Machine-learning estimates for known or invented materials (not calculations).

W with Al in solid solution (500 K) by ML-DFT-r2SCAN -> grain boundary segregation free energy -0.57 eV
Hf3VTe6 [P-31m, No. 162] by ML-DFT-HSE06 -> estimated energy gap 0.00 eV
In7GaN8 [Cm, No. 8] by ML-GW (G0W0 from r2SCAN) -> estimated energy gap 0.73 eV
K6PSe5Br [R3c, No. 161] by ML-DFT-r2SCAN -> shear modulus 7.4 GPa
Zn [Fm-3m], dilute Ta solute by ML-DFT-r2SCAN -> solution energy E_sol (elemental solute reference) 0.89 eV
YPd12Sn3 [P4/mmm, No. 123] by ML-DFT-r2SCAN -> bare plasma frequency ωpl 2.66 eV
HfZrO4 [P2/c, No. 13] by ML-DFT-r2SCAN -> static relative permittivity 23.1
Au(111) on W2C(111) (ζ-Fe2N structure) by ML-r2SCAN+rVV10 (remark: this method failed a lab check) -> separation work 2.89 J m⁻²
Na3NiRh3S8 [R-3m, No. 166] by ML-DFT-HSE06 -> estimated energy gap 1.27 eV
EuHgSn [P63mc, No. 186] by ML-DFT-r2SCAN -> formation enthalpy -0.66 eV/atom
Cu2CdSnTe4(101) deposited on lead sulfide (100) by ML-r2SCAN+rVV10 with HSE06 band edges -> band offset VBM(Cu2CdSnTe4) − VBM(PbS) 0.06 eV
amorphous hafnium oxide with a Ca3Hf overlayer, with 2 O/nm² at the interface by ML-DFT-r2SCAN (remark: a learned potential made the glass) -> work of separation W_sep without relaxation 3.23 J m⁻²